BaTe2F10 (P-1) | ML-r2SCAN+rVV10 | vibrational contribution to the free energy at 100 K 43.9 meV atom⁻¹
FeCuNiTe6O15 (Pmna) | ML-r²SCAN | vibrational contribution to the free energy at 100 K 58.5 meV atom⁻¹
Ca2FeNbO6 (P21/c) | ML-r2SCAN+U | vibrational contribution to the free energy at 100 K 61.3 meV atom⁻¹
Ba2SnGeP4 (I-4) | ML-r²SCAN | vibrational contribution to the free energy at 100 K 27.5 meV atom⁻¹
CdCePSe (R3m) | ML-r²SCAN | vibrational contribution to the free energy at 100 K 19.4 meV atom⁻¹
LiGd2OsO6 (P21/c) | ML-r²SCAN | vibrational contribution to the free energy at 100 K 59.8 meV atom⁻¹
Ni2CoNb2O8 (C2/c) | ML-r2SCAN+U | vibrational contribution to the free energy at 100 K 66.6 meV atom⁻¹
SrIrO3 (Pnma) | ML-r²SCAN | vibrational contribution to the free energy at 100 K 52.8 meV atom⁻¹
Li4Ga3Ge3O12Cl (P-43n) | ML-r²SCAN | vibrational contribution to the free energy at 100 K 71.4 meV atom⁻¹
Ag2HgSiS4 (Pmn21) | ML-r²SCAN | vibrational contribution to the free energy at 100 K 28.7 meV atom⁻¹
cubic Laves phase LaIr2 | ML-r²SCAN | vibrational contribution to the free energy at 100 K 12.4 meV atom⁻¹
C12H10Cl2NNaO5 (P-1) | ML-r²SCAN | vibrational contribution to the free energy at 100 K 182.7 meV atom⁻¹
HfTi5N5 (C2/m) | ML-r²SCAN | vibrational contribution to the free energy at 100 K 68.6 meV atom⁻¹
Ca2In3GaTe4S4 (Cccm) | ML-r2SCAN+rVV10 | vibrational contribution to the free energy at 100 K 20.3 meV atom⁻¹
Sc2Ga8Co3Si2 (R3m) | ML-r²SCAN | vibrational contribution to the free energy at 100 K 32.1 meV atom⁻¹
La3Ru (Pnma) | ML-r²SCAN | vibrational contribution to the free energy at 100 K 1.2 meV atom⁻¹
Ca3MgW4O12 (C2) | ML-r2SCAN+U | vibrational contribution to the free energy at 100 K 63.9 meV atom⁻¹
Ga5As3Se3 (Pmm2) | ML-r²SCAN | vibrational contribution to the free energy at 100 K 26.7 meV atom⁻¹
NdFe4P12 (Im-3) | ML-r²SCAN | vibrational contribution to the free energy at 100 K 56.3 meV atom⁻¹
Ca2ThTe4 (Cmmm) | ML-r2SCAN+rVV10 | vibrational contribution to the free energy at 100 K 12.4 meV atom⁻¹
La2ZrO5 (Cmcm) | ML-r²SCAN | vibrational contribution to the free energy at 100 K 52.7 meV atom⁻¹
Re3Al (Pm-3n) | ML-r²SCAN | vibrational contribution to the free energy at 100 K 32.1 meV atom⁻¹
Be2SiGeP4 (I-4) | ML-r²SCAN | vibrational contribution to the free energy at 100 K 66.0 meV atom⁻¹
Pt23C6 (Fm-3m) | ML-r²SCAN | vibrational contribution to the free energy at 100 K 29.3 meV atom⁻¹